Surrogate-model predictions

We ran ML-r2SCAN+rVV10 on cubic Ca(100) on an orthorhombic Bi$_{2}$SiO$_{5}$(100) substrate (remark: this method failed a lab check: work of separation) and found that its ideal work of separation is 2.97 J m⁻².

When cubic ZrW$_{2}$(110) on a cubic Cu$_{3}$VSe$_{4}$(110) substrate is calculated with ML-r2SCAN+rVV10 (remark: this method failed a lab check: work of separation), the ideal work of separation is 2.96 J m⁻².

We ran ML-r2SCAN+rVV10 on V(110) on top of TaN-ended tungsten carbide-structured TaN(10−11) (remark: this method has passed no lab check, and failed one on pairs that react) and found that its ideal work of separation is 4.95 J m⁻².

We ran ML-r2SCAN+rVV10 on cubic Na$_{2}$Te(110) on a cubic RbAu(110) substrate and found that its ideal work of separation is 0.4 J m⁻².

We ran ML-r2SCAN+rVV10 on cubic ScF$_{3}$(100) on a tetragonal InGaAs$_{2}$(100) [zincblende (110)] substrate and found that its ideal work of separation is 0.6 J m⁻².

We ran ML-r2SCAN+rVV10 on Pnnm Pd2B(010) on Cmce CoGe2(201) and found that its ideal work of separation is 2.4 J m⁻².

When P6/mmm TiB2(10-11) on P63/mmc ScTe(10-10) is calculated with ML-r2SCAN+rVV10, the ideal work of separation is 1.27 J m⁻².

We ran ML-r2SCAN+rVV10 on cubic Pt(110) on an orthorhombic Sc$_{2}$Te$_{3}$(001) substrate (remark: this method failed a lab check: work of separation) and found that its ideal work of separation is 2.09 J m⁻².

When trigonal SiO$_{2}$(10-10) on a cubic AlSb(110) substrate is calculated with ML-r2SCAN+rVV10, the ideal work of separation is 1.79 J m⁻².

When monoclinic Cu$_{6}$Sn$_{5}$(001) on a hexagonal Li$_{3}$P(0001) substrate is calculated with ML-r2SCAN+rVV10 (remark: this method failed a lab check: work of separation), the ideal work of separation is 1.22 J m⁻².

When orthorhombic YSi(001) on a tetragonal SrHBr(001) substrate is calculated with ML-r2SCAN+rVV10 (remark: this method failed a lab check: work of separation), the ideal work of separation is 0.39 J m⁻².

We ran ML-r2SCAN+rVV10 on tetragonal TiGa$_{3}$(001) on a cubic HoTe(100) substrate and found that its ideal work of separation is 1.6 J m⁻².